Machine-learning estimates, not calculations

Formula & Method & Remark & Work of separation [J/m²] \\
\hline
tetragonal Ti$_{2}$N(110)/hexagonal NbSe$_{2}$(0001) stack & ML-estimated r²SCAN+rVV10 & - & 3.05 \\
Fm-3m TiN(100) on Cmcm InBr(010) & ML-estimated r²SCAN+rVV10 & this method failed a lab check: work of separation & 0.52 \\
tetragonal Hf$_{5}$Te$_{4}$(110)/cubic HoTl(100) stack & ML-estimated r²SCAN+rVV10 & - & 1.78 \\
orthorhombic YSi(010)/γ′-Cu$_{3}$Al(100) stack & ML-estimated r²SCAN+rVV10 & - & 2.21 \\
orthorhombic CaSO$_{4}$(010)/cubic PbSe(100) stack & ML-estimated r²SCAN+rVV10 & - & 0.27 \\
trigonal Ti$_{6}$O(10-10)/orthorhombic Ti$_{9}$Se$_{2}$(010) stack & ML-estimated r²SCAN+rVV10 & - & 3.17 \\
β′-TaRu(101)/Th3P4-type Th$_{3}$Sb$_{4}$(110) stack & ML-estimated r²SCAN+rVV10 & this method failed a lab check: work of separation & 2.3 \\
L10 MnPt(001)/CsCl-type TbZn(100) stack & ML-estimated r²SCAN+rVV10 & - & 3.15 \\
I4/mmm K2MgH4(001) on Pnma AlO2H(100) & ML-estimated r²SCAN+rVV10 & - & 0.4 \\
cubic Ta$_{3}$Al$_{2}$C(100)/bcc W(110) stack & ML-estimated r²SCAN+rVV10 & - & 4.89 \\
hexagonal AuSn(10-11)/wurtzite CuI(10-10) stack & ML-estimated r²SCAN+rVV10 & this method failed a lab check: work of separation & 0.64 \\
bcc Nb(110)/monoclinic TiO(201) stack & ML-estimated r²SCAN+rVV10 & - & 2.76 \\
P63mc InN(11-20) on Fd-3m Ge(110) & ML-estimated r²SCAN+rVV10 & - & 1.83 \\
hexagonal Ti$_{3}$Se$_{4}$(10-10)/rhombohedral SrCN$_{2}$(01-12) stack & ML-estimated r²SCAN+rVV10 & this method failed a lab check: work of separation & 1 \\
orthorhombic NiSi(001)/tetragonal K$_{2}$PdCl$_{4}$(111) stack & ML-estimated r²SCAN+rVV10 & this method failed a lab check: work of separation & 1.25 \\
orthorhombic PdGe(011)/hexagonal HfB$_{2}$(0001) stack & ML-estimated r²SCAN+rVV10 & - & 3.75 \\